Within ML-r²SCAN+D4, orthorhombic NbTe3 (niobium telluride) in Cmcm is found to have a modulus of elasticity in shear of 26 GPa.
orthorhombic Ti3GeO8 in Pmn21 was studied in ML-r2SCAN, where its predicted band gap equals 2.3 eV.
Within ML-r2SCAN, monoclinic Sc2B3N5 in C2 is found to have an electron band mass of 0.9 m_e.
Within ML-r²SCAN+rVV10, amorphous silicon lutetium yttrium oxide (Lu/(Si+Lu+Y) = 0.34, Y/(Si+Lu+Y) = 0.23) (remark: a learned potential made the glass) is found to have a Young's modulus (Y) of 96 GPa.